Machine-learning estimates, not calculations

Within ML-predicted r²SCAN+rVV10, Im-3m Ta(111) covered by P42/mnm RuO2(101) is found to have an ideal work of separation of 5.49 J m⁻².

Within ML-predicted r²SCAN+rVV10, I4/mcm SrS2(001) on Fd-3m ZnGa2O4(100) is found to have an ideal work of separation of 2 J m⁻².

Within ML-predicted r²SCAN+rVV10, Pca21 ZrO2(110) covered by Pnma TiSi(110) (remark: this method failed a lab check: work of separation) is found to have an ideal work of separation of 1.84 J m⁻².

Within ML-predicted r²SCAN+rVV10, R32 Ni3Se2(10-11) covered by Fm-3m Rh(100) is found to have an ideal work of separation of 2.85 J m⁻².

Within ML-predicted r²SCAN+rVV10, Im-3m Na(110) covered by Pnma PtGe(001) is found to have an ideal work of separation of 1.54 J m⁻².

Cmcm CsCuO(110) covered by R-3m CuAlO2(01-12) was studied in ML-predicted r²SCAN+rVV10, where its ideal work of separation equals 0.46 J m⁻².

Within ML-predicted r²SCAN+rVV10, Cmcm VB(001) covered by P4/mbm V3B2(201) is found to have an ideal work of separation of 5.28 J m⁻².

Pmmn Cu3Al(100) covered by Fm-3m HfB12(111) was studied in ML-predicted r²SCAN+rVV10, where its ideal work of separation equals 4.11 J m⁻².

Fm-3m DyH2(111) on P-3m1 BaMg2Bi2(0001) was studied in ML-predicted r²SCAN+rVV10 (remark: this method failed a lab check: work of separation), where its ideal work of separation equals 0.93 J m⁻².

Within ML-predicted r²SCAN+rVV10, Fd-3m C(111) covered by Fm-3m Cu(100) (remark: this method failed a lab check: work of separation) is found to have an ideal work of separation of 3.85 J m⁻².

the interface between Ni(001) and Pt-terminated PtCoO2(0001) (delafossite type) was studied in ML-predicted r²SCAN+rVV10 (remark: this method has passed no lab check, and failed one on pairs that react), where its ideal work of separation equals 5.83 J m⁻².

Within ML-predicted r²SCAN+rVV10, P-3m1 Sc2C(01-11) on Pnma SrY2O4(001) (remark: this method failed a lab check: work of separation) is found to have an ideal work of separation of 1.48 J m⁻².

Pbcn Rh2S3(001) covered by Fm-3m PbS(110) was studied in ML-predicted r²SCAN+rVV10, where its ideal work of separation equals 0.87 J m⁻².

P-6m2 WN(0001) on Cmcm NiB(111) was studied in ML-predicted r²SCAN+rVV10, where its ideal work of separation equals 5.63 J m⁻².

Within ML-predicted r²SCAN+rVV10, Pnma PdSi(011) on Pnma ZrGe(001) is found to have an ideal work of separation of 2.04 J m⁻².

the interface between Mg(0001) and Al2O3(01−12) (corundum structure) was studied in ML-predicted r²SCAN+rVV10 (remark: this method failed a lab check: a work of adhesion's change between two substrates), where its ideal work of separation equals 0.91 J m⁻².